Surrogate-model predictions (not first-principles results).

Within ML-r2SCAN+U, a neutral O vacancy (V_O) in MoFe2O6 (Pbcn, no. 60) (O-rich) is found to have a formation enthalpy of 3.04 eV.

Within ML-r²SCAN, Si as a dilute alloying solute in calcium metal (Ca) (Im-3m, no. 229) is found to have a ΔH_sol (elemental solute reference) of -0.38 eV.

The O self-interstitial (O_i) in ZnRaP2O7 (P-1, no. 2) was studied in ML-r2SCAN with HSE06 band edges (remark: further charges may be stable), where its (+/0) donor level above the valence band equals 1.17 eV.

melt-quenched amorphous Sr0.52La0.35Si0.09Ta0.04O1.32 was studied in an ML model of a learned potential, where its ρ equals 4.99 g/cm^3.

an AuPt2Ti5C4(10-10) slab (P-3m1, no. 164) was studied in ML-r²SCAN, where its vacuum work function equals 4.17 eV.

Within ML-r²SCAN, the (10-11) surface of Ca2ZnO3 (P-3m1) (from the bulk band edges) is found to have an ionization energy of 4.45 eV.

Within ML-r2SCAN+rVV10 and HSE06, YRbS2 (R-3m, no. 166) is found to have a static dielectric constant κ of 10.6.

Within ML-HSE06, LiAcB4H16 (P-42m, no. 111) is found to have an electronic part of the relative permittivity (ε_el) of 2.46.

Within ML-r²SCAN, beryllium in copper at 650 K is found to have a free energy change per solute atom on segregation from the bulk to grain boundaries of -0.40 eV.

Within ML-r²SCAN, B at the Si position (B_Si) in trisilicon tetranitride (Si3N4) (P63/m, no. 176) (remark: further charges may be stable) is found to have an acceptor ionization energy (0/−) of 0.82 eV.

Within ML-r2SCAN+rVV10 with HSE06 band edges, As at the Ag position (As_Ag) in Ga2InAg3Se6 (I-4, no. 82) (remark: further charges may be stable) is found to have a (+/0) donor level above the valence band of 0.78 eV.

Within ML-r2SCAN+U, CoZnO2 (P3m1, no. 156) is found to have a hole mass of 3.5 m_e.

NbPd3 (101) (I4/mmm) on Ba2ZrS4 (001) (I4/mmm) was studied in ML-r2SCAN+rVV10 with HSE06 band edges (remark: this method failed a lab check), where its barrier height Φ_Bn equals -0.80 eV.

Within ML-r²SCAN, UCa2Li3Se6 (C2/m, no. 12) (remark: without LO-TO splitting) is found to have a highest Γ-point phonon frequency of 283 cm^-1.

Within ML-r²SCAN, TaSrF7 (P21/c, no. 14) is found to have a m_e* of 24.9 m_e.

a MgLa2N2(01-18) slab (R-3m, no. 166) was studied in ML-r2SCAN+rVV10, where its vacuum work function equals 2.43 eV.

The Mn–Ta antisite pair in Mn2TaB4 (Immm, no. 71) (charge: 0) was studied in ML-r²SCAN, where its antisite pair formation energy (nearby sites) equals 1.75 eV.

ScIn3/AlSb (001) was studied in ML-r²SCAN, where its interfacial energy per unit area (γ_int) equals 0.38 J/m^2.

Within ML-HSE06 + SOC, the interface of MgS with Si1−xGex (x = 0.3125) grown on GaAs(110) (remark: this method failed a lab check) is found to have a valence band offset E_v(MgS) − E_v(Si0.6875Ge0.3125) of -2.36 eV.

Within ML-r²SCAN, Ba2ZnSbO6 (Fm-3m) is found to have a bulk modulus B_0 of 128 GPa.

Within ML-r2SCAN+rVV10, a ZrZnN2(11-20) slab (P3m1, no. 156) is found to have a surface energy of 1.86 J/m^2.

Within ML-r2SCAN+rVV10 with HSE06 band edges, PdSi (011) (Pnma) on CaZrO3 (010) (Pnma) (remark: this method failed a lab check) is found to have a barrier height Φ_Bn of 1.54 eV.

Within ML-r²SCAN, InSr2C (P63/mmc, no. 194) is found to have a room-temperature resistivity of 59 μΩ cm.

a RhNaGeO4(001) slab (P4122, no. 91) was studied in ML-r²SCAN, where its ionization energy equals 4.31 eV.